formula  symmetry  case  theory  remark  result
triclinic Ni2Mn3PuS6O24  P1, #1  -  ML-r²SCAN+U  -  mh 17.7 m0
monoclinic Cd2Ge2AsP3  C2, #5  hydrogen in an interstitial position  an ML model of the study of a defect (r²SCAN, against HSE06's band edges)  further charges may be stable  defect formation energy at mid-gap under the most favorable growth conditions 1.34 eV
amorphous As42Y25Ta18Al15 oxide  -  -  ML-DFT-r2SCAN  a learned potential made the glass  estimated Eg including tail states 3.80 eV
A-type scandium oxide (0001)  -  -  ML-DFT-r2SCAN  -  r²SCAN ΔE_ads(C) 4.80 eV
Al6VGa2As3O22  P212121  -  ML-DFT-r2SCAN  -  bulk modulus 192 GPa
Sr0.5Pb0.5Zr0.75Ti0.25O3/Ba0.5Pb0.5SnO3 on SrZrO3(001)  -  -  an ML model of a dielectric-dependent hybrid+SOC  this method failed a lab check  ΔEc (Ba0.5Pb0.5SnO3 relative to Sr0.5Pb0.5Zr0.75Ti0.25O3) -1.33 eV
FeRhB2  Pmmn  -  ML-DFT-r2SCAN  -  bulk modulus 261 GPa
Rb8SnMo6O24  C2/m  (11-1) surface  ML-DFT-r2SCAN  -  γ_surf 0.24 J/m^2